{"compound": "orthorhombic Ca3As4", "space_group": "No. 43", "method": "ML-r2SCAN+rVV10 and r2SCAN", "largest longitudinal e [C/m²]": 0.23}
{"compound": "hexagonal NaBr", "space_group": "No. 186", "method": "ML-r2SCAN+rVV10 and r2SCAN", "largest longitudinal e [C/m²]": 0.24}